Machine-learning estimates, not calculations

| Compound | Theory | Remark | Result |
|---|---|---|---|
| TaC(100) (Fm-3m) on top of IrAs3(110) (Im-3) | estimated r2SCAN+rVV10 | this method failed a lab check: work of separation | interface separation energy 1.73 J/m² |
| Pnma Co2Si(001) on P42/mnm MgF2(101) | estimated r2SCAN+rVV10 | this method failed a lab check: work of separation | interface separation energy 0.71 J/m² |
| Im-3m Ir3Ge7(110) on Pm-3m TmAu(110) | estimated r2SCAN+rVV10 | - | interface separation energy 2.72 J/m² |
| Ibam SiS2(110) on Pnma CuSbS2(001) | estimated r2SCAN+rVV10 | - | interface separation energy 0.22 J/m² |
| Ce(001) on LaInO3(001) (orthorhombic perovskite structure) | estimated r2SCAN+rVV10 | this method failed a lab check: a work of adhesion's change between two substrates | work of interfacial separation per unit area 2.98 J/m² |
| V(110)–Mo-terminated SrMoO3(001) interface | estimated r2SCAN+rVV10 | this method has passed no lab check, and failed one on pairs that react | work of interfacial separation per unit area 3.87 J/m² |
| Os(0001)–baddeleyite-type HfO2(001) interface | estimated r2SCAN+rVV10 | this method failed a lab check: a work of adhesion's change between two substrates | work of interfacial separation per unit area 1.57 J/m² |
| Fm-3m YSb(100) on F-43m HfPdSn(100) | estimated r2SCAN+rVV10 | this method failed a lab check: work of separation | interface separation energy 2.3 J/m² |
| LaP(100) (Fm-3m) on top of MnO(100) (Fm-3m) | estimated r2SCAN+rVV10 | - | interface separation energy 1.04 J/m² |
| Y2C(10-14) (R-3m) on top of Sr3GeO(010) (Pnma) | estimated r2SCAN+rVV10 | this method failed a lab check: work of separation | interface separation energy 1.26 J/m² |
| Y4C5(010) (Pbam) on top of Pd2Si(10-10) (P-62m) | estimated r2SCAN+rVV10 | - | interface separation energy 3.31 J/m² |
| Pd4Se(110) (P-421c) on top of ScAs(100) (Fm-3m) | estimated r2SCAN+rVV10 | - | interface separation energy 2.37 J/m² |
| LaSb(100) (Fm-3m) on top of BaCl2(100) (Pnma) | estimated r2SCAN+rVV10 | this method failed a lab check: work of separation | interface separation energy 0.7 J/m² |
| Pm-3m LuPd(100) on Fm-3m NaF(100) | estimated r2SCAN+rVV10 | this method failed a lab check: work of separation | interface separation energy 0.43 J/m² |
| Yb(110) (Fm-3m) on top of NdPt2(110) (Fd-3m) | estimated r2SCAN+rVV10 | - | interface separation energy 2.82 J/m² |
| LaRh2(110) (Fd-3m) on top of NaI(110) (Fm-3m) | estimated r2SCAN+rVV10 | this method failed a lab check: work of separation | interface separation energy 0.75 J/m² |
| HfTe2(0001) (P-3m1) on top of BaZnOS(110) (Cmcm) | estimated r2SCAN+rVV10 | this method failed a lab check: work of separation | interface separation energy 0.48 J/m² |
| P213 PtAl(110) on Fm-3m HfN(100) | estimated r2SCAN+rVV10 | - | interface separation energy 2.6 J/m² |
| TiRu(110) (Pm-3m) on top of Ru(0001) (P63/mmc) | estimated r2SCAN+rVV10 | - | interface separation energy 5.15 J/m² |
| SrGeTeO6(11-22) (P312) on top of RbTmO2(10-14) (R-3m) | estimated r2SCAN+rVV10 | - | interface separation energy 0.91 J/m² |
| P63/mcm Ti5Si3(10-10) on R-3c PrAlO3(10-14) | estimated r2SCAN+rVV10 | this method failed a lab check: work of separation | interface separation energy 2.44 J/m² |
| Ta2Te3(20-1) (C2/m) on top of BaAu2O4(110) (I41/a) | estimated r2SCAN+rVV10 | this method failed a lab check: work of separation | interface separation energy 0.64 J/m² |
| LaRh(001) (Cmcm) on top of Si(111) (Fd-3m) | estimated r2SCAN+rVV10 | this method failed a lab check: work of separation | interface separation energy 2.71 J/m² |
| Bi(0001) (R-3m) on top of FeNi3(111) (Pm-3m) | estimated r2SCAN+rVV10 | - | interface separation energy 1.43 J/m² |
| CaTiO3(001) (Pnma) on top of InGaSb2(100) (P-4m2) [zincblende (110)] | estimated r2SCAN+rVV10 | - | interface separation energy 0.53 J/m² |
| Immm LiC(011) on P-3m1 MgCl2(0001) | estimated r2SCAN+rVV10 | - | interface separation energy 0.22 J/m² |
| HfW2(100) (Fd-3m) on top of Ni2In3(0001) (P-3m1) | estimated r2SCAN+rVV10 | - | interface separation energy 3.76 J/m² |
| Nb(110) (Im-3m) on top of Mg(10-10) (P63/mmc) | estimated r2SCAN+rVV10 | - | interface separation energy 2.54 J/m² |
| PtSb(10-11) (P63/mmc) on top of InSe(0001) (P-6m2) | estimated r2SCAN+rVV10 | this method failed a lab check: work of separation | interface separation energy 0.52 J/m² |
| Co(100) (Fm-3m) on top of InTe(100) (Fm-3m) | estimated r2SCAN+rVV10 | - | interface separation energy 1.62 J/m² |
| I4/mcm W2B(211) on Im-3m W(100) | estimated r2SCAN+rVV10 | - | interface separation energy 5.96 J/m² |
| VIr3(110) (Pm-3m) on top of AgAuF4(110) (I4/mcm) | estimated r2SCAN+rVV10 | this method failed a lab check: work of separation | interface separation energy 2.87 J/m² |